Neither calculated nor measured, every value below is a machine-learned model's estimate of what the named method would find. Some random noise has been added.

Note that the ML-estimated DFT-HSE06 total binding energy (neutral cluster relative to all its separate neutral parts, positive if bound) for the In2C2V complex in diamond-cubic Ge (Fd-3m) is 1.8 eV.
The short answer is that the ML-estimated DFT-HSE06 binding energy (neutral defects, > 0 is attractive) for a fluorine–scandium defect pair (F_i–Sc_i) in Si is about 0.79 eV.
The ML-estimated DFT-r2SCAN segregation energy (best interface site versus semiconductor bulk, negative values favour pile-up) for one Ti atom in an interstitial position at the plane of contact between MoSi2 and Ge(100) (remark: an idealized interface) is about -2.9 eV.
Modelling an interstitial Pt atom paired with Co at the Si position (Pt_i–Co_Si) in zinc blende SiGe (F-43m, cubic, ordered alloy structure) with ML-estimated DFT-HSE06, one finds that the binding energy (positive if they attract) (between neutral defects) is about 1.5 eV.
For the pair binding energy (neutral defects, > 0 is attractive) for a complex of boron-site copper and nitrogen-site antimony in h-boron nitride, the ML-estimated DFT-HSE06 value is 4.0 eV.
Within the ML-estimated DFT-HSE06 approximation, the binding energy (positive if they attract) (between neutral defects) for an interstitial lithium atom paired with substitutional arsenic on the gallium site in gallium(III) antimonide-I takes the value 0.5 eV.
The ML-estimated DFT-r2SCAN value of the work of separation (relaxed separated slabs minus the joined interface, per unit area, with the impurity on its preferred side) for the Tl(0001)/SnO2-terminated cubic perovskite-type BaSnO3(001) junction incorporating 2.9e14 atoms/cm² of F (remark: not checked against measurements) is 1.2 J m-2.
With ML-estimated DFT-HSE06, the trap binding energy (last interstitial only, all species neutral, positive if trapped) for the F interstitial held at the vacancy-centred BV cluster in Si is 3.0 eV.
The ML-estimated DFT-r2SCAN number for the segregation energy (energy change on moving the dopant from inside the semiconductor to its most stable interface site) of a single N interstitial where MoN meets Si(110) (remark: an idealized interface) is -1.9 eV.
For an interstitial aluminum atom next to an interstitial scandium atom (Al$_{\mathrm{i}}$–Sc$_{\mathrm{i}}$) in tetragonal SrTiO$_3$, the ML-estimated DFT-HSE06 pairing energy (neutral defects, isolated defects minus complex) is -0.2 eV.
Within ML-estimated DFT-HSE06, the defect-defect binding energy for a single H adatom as a nearest neighbour of an added Na atom on top of the layer in MoS2 monolayer (remark: all defects neutral) comes to about 1.1 eV.
For the segregation energy per atom (most stable interface position minus a position inside the semiconductor) for Be occupying one Si site located at the Si(111)/Mo3Si boundary (remark: an idealized interface), the ML-estimated DFT-r2SCAN value is -1.8 eV.
Within the ML-estimated DFT-HSE06 approximation, the E_b for neutral pair from neutral constituents (positive if bound) for the B_{In}-F_{i} associate in monoclinic IGZO (InGaZnO4) (P2/m, No. 10, modeled as an ordered alloy) takes the value 1.66 eV.
